README: all listed values are machine-learned estimates of what the stated method would give and should not be cited as calculations or measurements. Some random noise has been added.

Question: For Fe at a site normally held by Ge as a nearest neighbour of the F-on-Ge substitution in Ge, what is the binding energy (separated minus paired, all defects neutral) in surrogate HSE06? Answer: 1.69 eV.
Density functional theory with surrogate HSE06 puts the pair binding energy (energy of the isolated neutral defects minus that of the neutral pair) for SiGe, ordered as zinc blende (the real alloy is random) containing substitutional Ni on the Si site and As substituting for Si as nearest neighbours at 0.8 eV.
The surrogate HSE06 result for the pairing energy (isolated neutral defects minus neutral pair, positive if bound) of an interstitial Cu atom paired with a single F atom replacing O at nearest-neighbour distance in bixbyite In2O3 is -0.1 eV.
The best-site segregation energy that surrogate r2SCAN assigns to a single Cr interstitial at the interface of LaGe on Si(111) (remark: an idealized interface) is about -1.5 eV.
Within surrogate HSE06, the neutral complex binding energy for the first-neighbour pair formed by Se substituting for O and one Sn atom in place of a host In atom in bixbyite In2O3 comes to about -0.44 eV.
This section concerns a pair of adjacent defects in Cu2O comprising a single vanadium atom replacing Cu and the H-on-O substitution, whose pair binding energy (energy of the isolated neutral defects minus that of the neutral pair) in surrogate HSE06 is 0.72 eV.
Surrogate HSE06 puts the interstitial detachment energy (cost of moving the added interstitial far from the cluster, all species neutral) for a single Ag interstitial added to a vacancy decorated with one Si on adjacent substitutional sites in Ge at 4.0 eV.
If surrogate r2SCAN is used for tugarinovite-type MoO2(-101) covered first with 9.9 atoms of C per square nanometre and then with Ru(0001) (remark: not checked against measurements), the resulting interfacial work of separation (both surfaces relaxed, impurity retained by the one that binds it more strongly) is 1.6 J/m².
The surrogate HSE06 result for the pair binding strength (energy by which the neutral pair lies below its separate neutral constituents) of a defect pair in SiGe with Zr occupying one Ge site next to Nb substituting for Si is 2.7 eV.
Question: For an overlayer of Os(0001) on PbF2(110) (fluorite structure) with 5.1 atoms/nm² of O at the buried interface (remark: this method failed a lab check: a work of adhesion's change between two substrates), what is the relaxed adhesion energy (work per area to split the interface, minimized over which surface keeps the impurity) in surrogate r2SCAN+rVV10? Answer: 0.5 J/m².
Based on surrogate r2SCAN+rVV10, the relaxed separation work for the Cr(110)/baddeleyite-type HfO2(111) interface after the addition of 8.2 atoms of Mg per square nanometre (remark: this method failed a lab check: a work of adhesion's change between two substrates) is estimated at 1.3 J/m².
According to surrogate r2SCAN+rVV10, the impurity-modified work of separation for the Ni(111)/Ti-ended 312 MAX-type Ti3AlC2(0001) stack with 9.2 atoms/nm² of F between the layers (remark: this method has passed no lab check, and failed one on pairs that react) equals 1.42 J/m².
